Rough figures, taken from calculations and perturbed at random

## rhombohedral LaAlO3, Si_Al–V_O center
approximate HSE results
binding energy Eb (neutral defects, energy released on pairing): 1.02 eV

## 3C-SiC, V_Si–H_i center
approximate HSE results
remark: v_Si–H_i can rearrange into a lower defect; v_Si can rearrange into a lower defect
binding energy Eb (neutral defects, energy released on pairing): 5.2 eV

## monoclinic HfO2 [#14], Al_Hf–Nb_Hf center
approximate HSE results
binding energy Eb ((Al_Hf-Nb_Hf)[-1] from Al_Hf[-1] + Nb_Hf[0], energy released on pairing): -0.55 eV

## 2H-MoS2 [P63/mmc], N on S's site next to Re on Mo's site
approximate HSE results
remark: the donor level of Re_Mo is probably too deep
binding energy Eb ((N_S-Re_Mo)[0] from N_S[-1] + Re_Mo[+1], energy released on pairing): 0.3 eV

## InP, Be_In–V_P center
approximate HSE results
binding energy Eb (Fermi level at the valence band maximum, energy released on pairing): 1.01 eV

## GaN, Al_Ga–B_Ga center
approximate HSE results
binding energy Eb ((Al_Ga-B_Ga)[0] from Al_Ga[0] + B_Ga[0], energy released on pairing): -0.21 eV

## HfZrO4 [Pc], N on O's site next to Ti on Hf's site, an ordered alloy
approximate HSE results
remark: the host may rearrange around N_O–Ti_Hf(+5); the host may rearrange around N_O(+5); N_O(+5) may not be converged
binding energy Eb ((N_O-Ti_Hf)[+5] from N_O[+5] + Ti_Hf[0], energy released on pairing): 1.67 eV

## hexagonal La2O3 [P-3m1], Al on La's site next to N on O's site
approximate HSE results
remark: Al_La–N_O(+5) may not be converged; the host may rearrange around N_O(+5); N_O(+5) may not be converged
binding energy Eb ((Al_La-N_O)[+5] from Al_La[0] + N_O[+5], energy released on pairing): 1.81 eV

## wurtzite ZnO [P63mc], Al on Zn's site next to F on O's site
approximate HSE results
binding energy Eb (neutral defects, energy released on pairing): -0.51 eV

## AlN, Ca_Al–Sc_Al center
approximate HSE results
binding energy Eb ((Ca_Al-Sc_Al)[-1] from Ca_Al[-1] + Sc_Al[0], energy released on pairing): 0.1 eV

## ZnTe, V_Zn–V_Zn center
approximate HSE results
remark: the host may rearrange around v_Zn–v_Zn(0); v_Zn–v_Zn can rearrange into a lower defect
binding energy Eb (Fermi level at the valence band maximum, energy released on pairing): 1.01 eV

## argutite (GeO2), F_O–H_i center
approximate HSE results
binding energy Eb ((F_O-H_i)[+2] from F_O[+1] + H_i[+1], energy released on pairing): -0.35 eV

## theta-Al2O3, V_O–H_i center
approximate HSE results
binding energy Eb ((V_O-H_i)[-1] from V_O[0] + H_i[-1], energy released on pairing): 0.18 eV

## α-quartz SiO2 [P3221], Ga on Si's site next to Mg on Si's site
approximate HSE results
remark: Ga_Si–Mg_Si(-3) may not be converged
binding energy Eb ((Ga_Si-Mg_Si)[-3] from Ga_Si[-1] + Mg_Si[-2], energy released on pairing): -2.07 eV

## Si, In_Si–Si_i center
approximate HSE results
binding energy Eb (Fermi level at the conduction band minimum, energy released on pairing): 0.45 eV

## zinc-blende GaAs [F-43m], As on Ga's site next to Sn on Ga's site
approximate HSE results
binding energy Eb (Fermi level at the conduction band minimum, energy released on pairing): 0.08 eV

## wurtzite BeO [#186], B_Be–V_Be center
approximate HSE results
binding energy Eb ((B_Be-V_Be)[0] from B_Be[+1] + V_Be[-1], energy released on pairing): 1.08 eV

## cubic Y2O3 [Ia-3], Al on Y's site next to Si on Y's site
approximate HSE results
binding energy Eb ((Al_Y-Si_Y)[+1] from Al_Y[0] + Si_Y[+1], energy released on pairing): 0.99 eV

## cubic In2O3, F_O–Zn_In center
approximate HSE results
binding energy Eb (neutral defects, energy released on pairing): 1.92 eV

## tetragonal rutile SnO2, F_O–V_Sn center
approximate HSE results
remark: F_O–v_Sn can rearrange into a lower defect; v_Sn(-4) may not be converged; v_Sn can rearrange into a lower defect
binding energy Eb (Fermi level at the conduction band minimum, energy released on pairing): 2.5 eV

## monoclinic ZrO2, Cl_O–F_i center
approximate HSE results
remark: F_i(+1) can rearrange into a lower defect; F_i can rearrange into a lower defect
binding energy Eb ((Cl_O-F_i)[+2] from Cl_O[+1] + F_i[+1], energy released on pairing): 1.85 eV

## InGaZnO4 [#10], Li_Zn–Li_Zn center, an ordered alloy
approximate HSE results
binding energy Eb (Fermi level in the middle of the gap, energy released on pairing): -0.86 eV

## zinc-blende SiGe [F-43m], Sn on Ge's site next to interstitial H, an ordered alloy
approximate HSE results
remark: Sn_Ge(0) can rearrange into a lower defect
binding energy Eb ((Sn_Ge-H_i)[-1] from Sn_Ge[0] + H_i[-1], energy released on pairing): -0.14 eV

## β-Si3N4 [#176], Si_N–V_N center
approximate HSE results
binding energy Eb ((Si_N-V_N)[0] from Si_N[+1] + V_N[-1], energy released on pairing): 2.31 eV